Neural-network predictions for materials that may not exist (not first-principles results).

We ran ML-DFT-r2SCAN on DyTa4Hg5 [Cmmm] (remark: 4f levels left out) and found that its predicted band gap is 0.00 eV.
We ran ML-r2SCAN+U on Ag2CoGaF7 weberite (remark: without LO-TO splitting) and found that its highest phonon wavenumber at q = 0 (without LO–TO splitting) is 572 1/cm.
When amorphous Y33Te67 is calculated with ML-r2SCAN+rVV10 (remark: a learned potential made the glass), the elastic modulus is 35.0 GPa.
We ran ML-DFT-r2SCAN on Sc3CrC6N12 [R-3c] (T = 300 K) and found that its phonon thermal conductivity of the isotopically pure crystal is 5.2 W/mK.
We ran ML-r2SCAN+rVV10 on NiAl(110) on MoO2(100) (tugarinovite structure) (remark: this method failed a lab check) and found that its interfacial work of separation is 1.62 J m-2.
We ran ML-r2SCAN+rVV10 on a learned potential's paths on Nd migration by the interstitial mechanism in LiNdP12S32 [R-3] (charge: 1, path: the easiest) and found that its migration energy barrier is 1.60 eV.
When FeTa on amorphous Al2O3 is calculated with ML-DFT-r2SCAN (remark: a learned potential made the glass), the unrelaxed W_sep is 2.82 J m-2.
We ran ML-DFT-r2SCAN on a (0 0 1)-oriented surface of V4SiC2 [Cmcm] and found that its surface energy γ is 2.52 J m-2.
When amorphous In66Zn16Sn12Ge6 oxide is calculated with ML-r2SCAN+rVV10 (remark: a learned potential made the glass), the ΔE_form is -1.75 eV/atom.
When amorphous Sr63La26Zr11 oxide is calculated with ML-r2SCAN+rVV10 (remark: a learned potential made the glass), the elastic modulus is 62 GPa.
We ran ML-DFT-r2SCAN on a neutral nitrogen monovacancy in C11H11N3S2 [P-1] (N-rich growth conditions) and found that its formation enthalpy is 1.14 eV.
We ran ML-r2SCAN with HSE06's shift on amorphous Sn67Zn23Ga10 oxide (remark: a learned potential made the glass; this method failed a lab check) and found that its predicted Tauc-plot optical bandgap is 2.23 eV.
When Hg2As3P [Pc] is calculated with ML-DFT-r2SCAN, the total (electronic + ionic) dielectric constant is 19.8.
We ran ML-r2SCAN+rVV10 with HSE06 band edges on W(110) bonded to sinoite-structured Si2N2O(010) and found that its Ec − EF at the interface is 3.89 eV.
When Sr2PdCuIn4 [Amm2] is calculated with ML-DFT-r2SCAN, the plasma energy is 4.25 eV.
When ZrSi on Ge(001) is calculated with ML-DFT-r2SCAN, the interface energy E_int is 0.89 J m-2.
When a-(Sc2O3)0.333(SiO2)0.56(MgO)0.107 is calculated with ML-DFT-r2SCAN (remark: a learned potential made the glass), the predicted energy gap including band tails is 4.27 eV.
When Al and Ra on each other's sites in Ra3Al2N4 [C2/c] (charge: 0) is calculated with ML-DFT-r2SCAN, the formation energy of a close antisite pair is 4.23 eV.
When amorphous TiO$_{2}$–ZrO$_{2}$–La$_{2}$O$_{3}$ (55.7 mol% TiO$_{2}$, 35 mol% ZrO$_{2}$, 9.3 mol% La$_{2}$O$_{3}$) is calculated with ML-DFT-r2SCAN (remark: a learned potential made the glass), the low-frequency dielectric constant is 26.5.
When a film of Mo2N(001) on KBr(100) is calculated with ML-r2SCAN+rVV10 with HSE06 band edges (remark: this method failed a lab check), the Ec − EF at the interface is 0.99 eV.
We ran ML-DFT-r2SCAN on SrMg2Zn2Sn2 [R-3m] and found that its ΔHf is -0.31 eV/atom.
When an amorphous SiO2/HfO2 stack with an oxide layer whose cations are 75% aluminum and 25% tantalum is calculated with ML-DFT-r2SCAN (remark: a learned potential made the glass; this method failed a lab check; the HfO2 is largely crystalline), the threshold voltage shift is 0.147 V.
We ran ML-DFT-r2SCAN on a (0 6 1)-oriented surface of Rh5La2 [Cmmm] and found that its workfunction is 3.30 eV.
When amorphous In54Ga19Al15Si12 oxide is calculated with ML-r2SCAN+rVV10 (remark: a learned potential made the glass), the ΔE_form is -2.19 eV/atom.